Approximate values from a learned model for real and hypothetical materials (not calculations):

- In1 Mn2 Si9 in P4/mmm: ML-r2SCAN meta-GGA largest spin moment within a sphere 1.08 μB
- Mn2 Si3 in P$\bar{3}$m1: ML-r2SCAN meta-GGA elastic constant (C11) 305 GPa
- As1 O1 Sb6 Te3 Y4 in Pmmn: ML-r2SCAN+rVV10 resistivity times mean free path along best axis 19.0 ×10⁻¹⁶ Ω m²
- RhZn6Sb2 in P-62m: ML-r2SCAN+rVV10 states at Fermi level with spin-orbit coupling 0.316 per eV per atom
- yttrium(0001)–β-gallia-structured alumina(100) interface: ML-r2SCAN+rVV10 (remark: this method failed a lab check) work of adhesion (at most twice the metal's surface energy) 0.99 J/m²
- Sb14H18Cl2CoN2 in P-4b2: ML-r2SCAN+rVV10 hole mass (along c) 2.30 m_e
- Ir3 Pt12 V1 in P4/mmm: ML-r2SCAN meta-GGA spin polarisation at Fermi level 4 %
- MnCo3Ni4Ge4 in P-3m1: ML-r2SCAN meta-GGA Young's modulus 145 GPa
- tetragonal zirconia(001)/hexagonal molybdenum disulfide (0001): ML-r2SCAN+rVV10 shortest distance across 2.97 Å
- F7 O2 Pd4 in C2/c: ML-r2SCAN meta-GGA states at Fermi level 0.133 per eV per atom
- Bi2 Se1 in I4$_{1}$/amd: ML-r2SCAN+rVV10 elastic constant (C33) 73 GPa
- Be8 Na6 O11 in P$\bar{1}$: ML-r2SCAN meta-GGA widest phonon gap 26 cm-1